Machine-learning estimates, not calculations

| Formula | Functional | Remark | Ideal work of separation [J/m²] |
|---|---|---|---|
| Mo2N (101)/Al (100) interface | estimated r2SCAN+rVV10 | - | 3.9 |
| Ta2Te3 (20-1)/cubic HfO2 (110) interface | estimated r2SCAN+rVV10 | this method failed a lab check: work of separation | 0.4 |
| Pmmn Cu3Al(021) on Pnma BaCu2Se2(100) | estimated r2SCAN+rVV10 | this method failed a lab check: work of separation | 1.99 |
| hexagonal Co (0001)/BiNbO4 (010) interface | estimated r2SCAN+rVV10 | this method failed a lab check: work of separation | 0.57 |
| Au (001)/ruthenium diboride-type RuB2 (110) interface | estimated r2SCAN+rVV10 | this method has passed no lab check, and failed one on pairs that react | 2.95 |
| δ-NbN (100)/cubic HfO2 (111) interface | estimated r2SCAN+rVV10 | this method failed a lab check: work of separation | 1.53 |
| P42/mnm RuO2(100) on Fm-3m CoSi2(110) | estimated r2SCAN+rVV10 | - | 3.45 |
| Ti5Si4 (001)/ThP (100) interface | estimated r2SCAN+rVV10 | - | 1.91 |
| Nb (100)/SrPd5 (0001) interface | estimated r2SCAN+rVV10 | - | 4.68 |
| cubic CdSe (100)/Ba3TiS5 (001) interface | estimated r2SCAN+rVV10 | - | 1.09 |
| NdPO4 (001)/Pr2O2Te (101) interface | estimated r2SCAN+rVV10 | - | 0.92 |
| C2/m CuAl(10-1) on P63/mmc MnTe(10-10) | estimated r2SCAN+rVV10 | this method failed a lab check: work of separation | 1.05 |
| Ag2O (100)/BAs (110) interface | estimated r2SCAN+rVV10 | - | 1.35 |
| Y2C (10-14)/Ti (10-11) interface | estimated r2SCAN+rVV10 | - | 2.43 |
| P4/mmm TiAl(101) on P4/nmm AgLaOS(001) | estimated r2SCAN+rVV10 | this method failed a lab check: work of separation | 1.92 |
| Pm-3m YAg(111) on Fd-3m MgCu2(111) | estimated r2SCAN+rVV10 | - | 3.11 |
| P42/mnm TiO2(110) on Cmc21 Rb2S3(110) | estimated r2SCAN+rVV10 | - | 0.43 |
| ScPt3 (111)/LaBi (100) interface | estimated r2SCAN+rVV10 | - | 2.14 |
| trigonal La2O3 (0001)/Ba2ZnSb2 (110) interface | estimated r2SCAN+rVV10 | - | 0.55 |
| P4/mmm FePt(101) on Fd-3m Si(100) | estimated r2SCAN+rVV10 | this method failed a lab check: work of separation | 3.1 |
| Cu (001)/ilmenite-type MgTiO3 (10−14) interface | estimated r2SCAN+rVV10 | this method failed a lab check: a work of adhesion's change between two substrates | 1.03 |
| DyCl3 (010)/Cs2O (0001) interface | estimated r2SCAN+rVV10 | - | 0.46 |
| InP (110)/BiInO3 (010) interface | estimated r2SCAN+rVV10 | - | 1.35 |
| Fm-3m Co(110) on P63mc CdSe(10-10) | estimated r2SCAN+rVV10 | this method failed a lab check: work of separation | 1.68 |